Estimates, from a fitted model

Columns: ML-estimated energy of formation [eV/atom]; ML-estimated total thermal conductivity [W/(m K)]
Ge<sub>23</sub>Ti<sub>4</sub> = -0.17, 20.7
Al<sub>2</sub>Mg<sub>2</sub>Se<sub>5</sub> (P-3m1) = -1.27, 3.11
AsClO = -1.09, 2.03
OsGa<sub>2</sub> (Pnnm) = -0.24, 7.4
Si<sub>3</sub>N<sub>3.95</sub>H<sub>0.05</sub> = -1.21, 55
IrMgF<sub>6</sub> = -2.44, 2.98
AlS6C3 = -0.14, 2.48
Sb<sub>2</sub>Y = -0.86, 11.0
NbAl<sub>0.3</sub>Cu<sub>1.7</sub> = -0.12, 20.4
DyOF = -4.22, 5.1
Cu<sub>5</sub>V<sub>3</sub> (Cmmm) = 0.07, 34.9
Mg<sub>0.97</sub>Y<sub>1.93</sub>Dy<sub>0.05</sub>O<sub>4</sub> = -3.67, 4.13
Pt<sub>2</sub>CeO<sub>6</sub> = -1.64, 10.8
Fe<sub>2</sub>Ti<sub>3</sub>Si<sub>3</sub> = -0.71, 6.7
HfS<sub>1.9</sub>Se<sub>0.1</sub> = -1.75, 5.3
MoBa<sub>2</sub>Se<sub>2</sub>O<sub>11</sub> = -1.92, 1.66
Ir<sub>2</sub>O<sub>5</sub> = -0.72, 50
C2.29Cu0.71Hf = -0.28, 16.6
C<sub>3</sub>Cl<sub>14</sub>H<sub>2</sub> = -0.29, 1.40
RbSiON = -1.93, 3.19
LaCl = -1.88, 24.4
CuGe = 0.00, 53
Ce<sub>2</sub>MnO<sub>3</sub> = -3.15, 3.69
HK7(CoO3)2 = -1.46, 1.21
YS2 = -2.00, 2.88
S<sub>5</sub>Sb<sub>2</sub> = -0.21, 1.70
NiMg = -0.15, 119
Cu<sub>17</sub>Y<sub>2</sub> = -0.13, 70
Sn<sub>11</sub>Se<sub>4</sub> = -0.25, 12.0
SbSeCl = -0.56, 1.10
Nd<sub>3</sub>K<sub>3</sub>Cs<sub>2</sub>Se<sub>7</sub> = -1.83, 1.04
Cu<sub>2</sub>Te<sub>3</sub> = -0.11, 9.9